Surrogate-model predictions

cubic CoSi2 (111)/bcc V (110) | ML-r2SCAN+rVV10 | interfacial work of separation: 4.5 J m⁻²